CdSe(0001) contacted by Nb3Sb by ML-DFT-r2SCAN -> interface energy 0.5 J/m²
Nb on GaSb(001) by ML-DFT-r2SCAN -> interface energy 0.5 J/m²
AlN(000-1) contacted by LaRh2 by ML-DFT-r2SCAN -> interface energy 1.7 J/m²
AlGaAs2(001) contacted by AuCu by ML-DFT-r2SCAN -> interface energy 0.7 J/m²
GaSb(110) contacted by LuSi by ML-DFT-r2SCAN -> interface energy 0.4 J/m²
BeAu on 4H-SiC(000-1) by ML-DFT-r2SCAN -> interface energy 1.6 J/m²
Fe3Si on CdSe(10-10) by ML-DFT-r2SCAN -> interface energy 2.0 J/m²
N-terminated diamond(100) contacted by Zn by ML-DFT-r2SCAN -> interface energy 3.2 J/m²
InAlAs2(110) contacted by HfC by ML-DFT-r2SCAN -> interface energy 0.9 J/m²
AlGaAs2(110) contacted by Ta5B6 by ML-DFT-r2SCAN -> interface energy 1.8 J/m²
GaSb(110) contacted by TaNi3 by ML-DFT-r2SCAN -> interface energy 0.8 J/m²
In2AsP(001) contacted by TiPdGe by ML-DFT-r2SCAN -> interface energy 0.5 J/m²
c-BN(001) contacted by PdBi2 by ML-DFT-r2SCAN -> interface energy 5.1 J/m²
Si(111) contacted by Nb3In by ML-DFT-r2SCAN -> interface energy 0.0 J/m²
Si(111) contacted by WNi4 by ML-DFT-r2SCAN -> interface energy -0.8 J/m²
V5Si3 on AlN(10-10) by ML-DFT-r2SCAN -> interface energy 2.9 J/m²
H-terminated diamond(110) contacted by TaPt2 by ML-DFT-r2SCAN -> interface energy 1.3 J/m²
AlGaAs2(110) contacted by VCoSi by ML-DFT-r2SCAN -> interface energy 1.8 J/m²
Hf2Si on 6H-SiC(0001) by ML-DFT-r2SCAN -> interface energy 1.7 J/m²
CuAl2 on Ge(111) by ML-DFT-r2SCAN -> interface energy 0.8 J/m²
PtSi on Ga2AsSb(110) by ML-DFT-r2SCAN -> interface energy 0.5 J/m²
Ga2AsSb(001) contacted by La3Sn7 by ML-DFT-r2SCAN -> interface energy -0.1 J/m²
Si(110) contacted by HfC by ML-DFT-r2SCAN -> interface energy 1.1 J/m²
CdS(000-1) contacted by Hf by ML-DFT-r2SCAN -> interface energy -1.4 J/m²